Compound; Method; Remark; Electron barrier from the first layer into the second [eV]
GaAs0.1875Sb0.8125/In0.875Al0.125As heterojunction, pseudomorphic on In0.75Al0.25As(001); ML-HSE06 + SOC; this method failed a lab check; -0.6
Al0.375Ga0.625As0.75P0.25/Si0.0625Ge0.9375 heterojunction, pseudomorphic on Si0.625Ge0.375(001); ML-HSE06 + SOC; this method failed a lab check; -0.1
AlP0.9375Sb0.0625/Al0.9375Ga0.0625As on AlP(001); ML-HSE06 + SOC; this method failed a lab check; 0.2
In0.6875Ga0.3125P/Si0.125Ge0.875 heterojunction, pseudomorphic on Ge(110); ML-HSE06 + SOC; this method failed a lab check; -0.1